Source of all values: a machine-learned model estimating the named method's output, not calculations or measurements. Some random noise has been added.

For Al3Sc(111) in contact with VSi-terminated A15-type V3Si(001) across an interface containing 11.5 atoms/nm² of F (remark: not checked against measurements), we find the ML-r2SCAN relaxed film-substrate work of separation to be about 0.9 J/m².
The short answer is that the ML-r2SCAN relaxed separation work for the Rh(111)-on-TiO2(110) (rutile type) interface carrying 2.6 Cl atoms per square nanometre (remark: not checked against measurements) is 0.2 J/m².
For one Sb atom in place of a host W atom immediately neighbouring Se on the S sublattice in single-layer WS2 (remark: all defects neutral), we find the ML-HSE06 binding energy to be 0.2 eV.
The predicted segregation energy (negative when the best interface site is more stable than a site inside the semiconductor) for the F_i defect at the interface of SiGe(110) with an overlayer of Pt2Si (ThH2 type) (remark: an idealized interface), using ML-r2SCAN, is -0.24 eV.
Here the film-substrate work of separation (including relaxation, with the impurity remaining on the surface where it is more stable) for the W(110)/bixbyite-type Sc2O3(110) stack with Cr at 0.67 monolayer coverage between the layers (remark: not checked against measurements) is given by ML-r2SCAN as 2.1 J/m².
Our ML-HSE06 estimate of the complex binding energy for neutral defects (energy cost of separating the pair) for the Ba_Ge–Co_i complex in zinc-blende Si0.5Ge0.5 (ordered arrangement of the alloy atoms) is 2.41 eV.
For a system consisting of the Sc–Pt complex (Sc_{i}–Pt_{i}) in diamond cubic Si (Fd-3m, #227), the ML-HSE06 pair binding energy for neutral pair from neutral constituents (energy cost of separating the pair) is about 1.1 eV.
Within ML-HSE06, the trap binding energy (last interstitial only, all species neutral, positive if trapped) for the Cr_i defect attached to the Ga4V complex in Si-I comes to 1.8 eV.
